These calculated values have been blurred a little, so none is exact

Within approximate DFT-HSE06, N_{O}–Lu_{Hf} in m-HfO2 (remark: the host may rearrange around Lu_Hf–N_O(+1)) is found to have a complex binding energy (> 0 is attractive) for Lu_{Hf}^{-} + N_{O}^{2+} -> (Lu_{Hf}–N_{O})^{+} of 0.61 eV. Ge_{Zr}–Ge_{Zr} in m-ZrO2 was studied in approximate DFT-HSE06, where its ε(+/0) − Ev equals 0.78 eV. Within approximate DFT-HSE06, C on N's site next to In on Ga's site in wurtzite GaN (P63mc) is found to have a complex binding energy (> 0 is attractive) for C_{N}^{-} + In_{Ga}^{0} -> (C_{N}–In_{Ga})^{-} of 0.1 eV. Ta_{i} migration in 3C-SiC (F-43m) (net charge +4, unpaired electrons: 1) was studied in approximate DFT-r2SCAN, where its migration barrier for 3D percolation equals 2.25 eV. Within approximate DFT-HSE06, Y_{Al}–Ge_{Al} in AlN is found to have a complex binding energy (> 0 is attractive) for p-type limit, EF = Ev of 0.09 eV.